{"formula": "Na4K2Cu4SiTe7 (710)", "sg": "C2221, #20", "xc": "ML-r2SCAN", "specific surface energy [J/m^2]": 0.23}
{"formula": "HgYF5", "sg": "C2/c, #15", "case": "F vacancy (V_F)", "xc": "ML-DD-RSH-CAM", "remark": "further charges may be stable", "(0/-) charge transition level above the VBM [eV]": 6.94}
{"formula": "Li2CdSnS4", "sg": "C2, #5", "xc": "ML-r2SCAN+rVV10", "bulk elastic modulus [GPa]": 36.7}
{"formula": "Fe6In7AlO21", "sg": "P63/m, #176", "case": "neutral O vacancy (V_O), O-rich chemical potentials", "xc": "ML-r2SCAN", "formation enthalpy [eV]": 3.89}
{"formula": "Cs2B12H12 (201)", "sg": "Fm-3, #202", "xc": "ML-r2SCAN", "valence band maximum below the vacuum level [eV]": 7.03}
{"formula": "a-Al0.7N0.24O0.06 (ρ = 1.958 g/cm³)", "xc": "ML-r2SCAN+rVV10", "remark": "a learned potential made the glass", "formation energy per atom [eV per atom]": -0.82}
{"formula": "C12H12CdCl2Br2O2", "sg": "P-1, #2", "case": "C vacancy (V_C)", "xc": "ML-HSE06", "remark": "further charges may be stable", "(+/0) charge transition level above the VBM [eV]": 0.21}
{"formula": "Rb2BeO2", "sg": "C2/m, #12", "xc": "ML-r2SCAN", "hole effective mass mp* [m_e]": 9.2}
{"formula": "Sr3Bi10TiO20", "sg": "C2/m", "xc": "ML-r2SCAN", "hole effective mass mp* [m_e]": 2.97}
{"formula": "cubic ZnS(111)B/orthorhombic AlInN2(010) [wurtzite (10-10)]", "xc": "ML-r2SCAN+rVV10", "remark": "this method failed a lab check", "work of interfacial separation [J/m^2]": 1.61}
{"formula": "bilayer Bi2Te2S", "xc": "ML-r2SCAN+rVV10", "remark": "this method failed a lab check", "interlayer separation energy [J/m^2]": 0.289}
{"formula": "Sr3SnF2", "sg": "R3, #146", "xc": "ML-r2SCAN", "bulk elastic modulus [GPa]": 37.1}
{"formula": "GdTiSbO6", "sg": "P312", "xc": "ML-r2SCAN+U", "bulk elastic modulus [GPa]": 156}
{"formula": "ScTaNb2N4 (001)", "sg": "Fmmm, #69", "xc": "ML-r2SCAN+rVV10", "WF [eV]": 2.89}
{"formula": "cubic SrO(100)/tetragonal AgGaSe2(110) heterojunction", "xc": "ML-r2SCAN+rVV10 with HSE06 band edges", "VBO (SrO − AgGaSe2) [eV]": -0.93}
{"formula": "CaNi4P3", "sg": "P4/mmm, #123", "xc": "ML-r2SCAN", "modulus of rigidity [GPa]": 71}